Properties predicted by machine learning for real and hypothetical materials:

The (001) surface of La3Zn4Ge4 (space group C2/m) was studied in an ML model of the study of adsorption in HSE06+D4 (starting from r2SCAN's structures), where its HSE06+D4 adsorption energy of hydrogen equals -0.47 eV.
Within ML-RPBE, Ni$_{7}$Rh(111) (space group Fm$\bar{3}$m, cubic) is found to have a RPBE-calculated hydrogen adsorption energy ΔE_H* of -0.45 eV.
The (111) surface of Ni3Al7 (space group Im-3m) was studied in ML-r2SCAN meta-GGA, where its r2SCAN-calculated adsorption energy E$_{ads}$ for OOH equals 2.08 eV.
Sn$_{2}$CuAs$_{3}$(010) (space group Cc, monoclinic) was studied in ML-RPBE, where its RPBE-calculated hydrogen adsorption energy ΔE_H* equals -0.15 eV.
The (110) surface of ZnSiP2 (space group I-42d) was studied in an ML model of the study of adsorption in HSE06 (starting from r2SCAN+rVV10's structures), where its energy of sulfur adsorption with the Heyd–Scuseria–Ernzerhof (HSE06) functional equals -0.07 eV.
Within ML-RPBE, Ni$_{4}$Ca$_{3}$(001) (space group C2/m, monoclinic) is found to have a DFT-RPBE CH$_{3}$ adsorption energy of 0.43 eV.
Within an ML model of the study of adsorption in HSE06 (starting from r2SCAN's structures), the (100) surface of YCu2Si (space group P21/m) is found to have an energy of sulfur adsorption with the Heyd–Scuseria–Ernzerhof (HSE06) functional of -2.73 eV.
The (11-21) surface of TaMo3B4 (space group P6322) was studied in an ML model of the study of adsorption in HSE06+D4 (starting from r2SCAN's structures), where its HSE06+D4 adsorption energy of chlorine equals -1.89 eV.
The (131) surface of GdTiIn2 (space group Cmmm) was studied in ML-RPBE, where its RPBE-calculated sulfur adsorption energy ΔE_S* equals -2.55 eV.
CuPdLa(11$\bar{2}$1) (space group P$\bar{6}$2m, hexagonal) was studied in ML-RPBE, where its RPBE-calculated oxygen adsorption energy ΔE_O* equals -1.87 eV.
Within ML-RPBE, Sn$_{4}$AlPd$_{15}$(101) (space group Pmna, orthorhombic) is found to have a DFT-RPBE OH adsorption energy of -0.02 eV.
The (001) surface of PdCu4Ge (space group Pmm2) was studied in ML-RPBE, where its RPBE-calculated sulfur adsorption energy ΔE_S* equals -0.95 eV.